Surrogate-model predictions

We ran ML-predicted r2SCAN+rVV10 on Pm-3m YPd3(110) on I-4 Zr3Te(110) and found that its work of separation (WoS) is 4.49 J m-2.
We ran ML-predicted r2SCAN+rVV10 on the Os (0001)–Fe2P-type Pd2Si (0001) interface (remark: this method has passed no lab check, and failed one on pairs that react) and found that its interfacial cleavage energy is 3.83 J m-2.
When Zr(0001) on TaC(110) (rock salt structure) is calculated with ML-predicted r2SCAN+rVV10 (remark: this method has passed no lab check, and failed one on pairs that react), the interfacial cleavage energy is 5.36 J m-2.
We ran ML-predicted r2SCAN+rVV10 on Ni (100) covered by TiAl3 (112) and found that its work of separation (WoS) is 4.39 J m-2.
We ran ML-predicted r2SCAN+rVV10 on Ca (110) covered by cubic TaN (100) and found that its work of separation (WoS) is 1.47 J m-2.
When CaGa2As2 (10-14) covered by NbAu2 (10-10) is calculated with ML-predicted r2SCAN+rVV10 (remark: this method failed a lab check: work of separation), the work of separation (WoS) is 2.52 J m-2.
When CoB (210) covered by Mo2B (001) is calculated with ML-predicted r2SCAN+rVV10, the work of separation (WoS) is 5.19 J m-2.
When CuGaO2 (01-12) covered by SiC (100) [F-43m] is calculated with ML-predicted r2SCAN+rVV10, the work of separation (WoS) is 3.02 J m-2.
We ran ML-predicted r2SCAN+rVV10 on Ba2TiSi2O8 (100) covered by Ni3B (010) (remark: this method failed a lab check: work of separation) and found that its work of separation (WoS) is 1.22 J m-2.
We ran ML-predicted r2SCAN+rVV10 on Fm-3m Rh(111) on F-43m NiMnSb(110) and found that its work of separation (WoS) is 3.83 J m-2.
We ran ML-predicted r2SCAN+rVV10 on I4/mcm Hf2Ge(101) on I41/amd Sn(101) and found that its work of separation (WoS) is 2.43 J m-2.
When Ta(110) on B-ended W2B(001) (CuAl2 structure) is calculated with ML-predicted r2SCAN+rVV10 (remark: this method has passed no lab check, and failed one on pairs that react), the interfacial cleavage energy is 5.5 J m-2.
We ran ML-predicted r2SCAN+rVV10 on I41md NbP(103) on R-3m RbNdS2(10-11) (remark: this method failed a lab check: work of separation) and found that its work of separation (WoS) is 0.48 J m-2.
We ran ML-predicted r2SCAN+rVV10 on Pnma Ni2Si(001) on R-3m CuGaO2(01-12) (remark: this method failed a lab check: work of separation) and found that its work of separation (WoS) is 1.45 J m-2.
We ran ML-predicted r2SCAN+rVV10 on CuPd(110) on ZrC(110) (rock salt structure) (remark: this method has passed no lab check, and failed one on pairs that react) and found that its interfacial cleavage energy is 3.93 J m-2.
We ran ML-predicted r2SCAN+rVV10 on P4/nmm AcOBr(001) on Fm-3m NaF(100) and found that its work of separation (WoS) is 0.19 J m-2.